Estimates, from a fitted model

For each compound: ML-estimated static dielectric constant; ML-estimated Debye temperature Θ_D [kelvin]; ML-estimated band gap [eV]; ML-estimated formation enthalpy [eV/atom]; ML-estimated thermal conductivity κ [W m⁻¹ K⁻¹]
Al2BeNa2O5: 7.3 636 6.49 -2.96 4.02
Ba2Yb0.94Dy0.06NbCe0.018O6.036: 34.6 400 3.86 -3.47 2.90
ZnGeP0.6As1.4 (space group I-42d): 13.4 346 1.50 -0.25 6.5
CaGeO5Sn: 14.6 459 4.44 -2.41 4.29
H2Mn2O5Te: 10.6 332 3.19 -1.50 1.50
CuNb2O9Sr3: 32.4 424 2.49 -2.92 2.21
Y1.43Nb2.57O6.91: 19.5 513 1.10 -3.22 3.11
CoMnNd2O6: 17.8 410 1.26 -2.81 2.62
Cs2N2O5Se: 5.6 169 3.93 -0.90 0.91
Ba2Mn0.05Zn0.95WO6: 26.8 350 3.26 -2.73 2.92
MoO6SeZn: 12.6 311 3.67 -1.56 1.67
Cd2HoNbLa0.0054Ce0.0126O6.04: 25.6 391 3.48 -2.58 1.89
Ba2Ge2Se7Zn: 9.9 200 2.27 -1.17 0.78
O4Rb3: 7.1 201 1.64 -1.14 0.91
GaLaO4Zn (space group I4/mmm): 18.3 445 4.08 -2.69 3.59
N6S: 4.49 223 3.97 0.75 3.65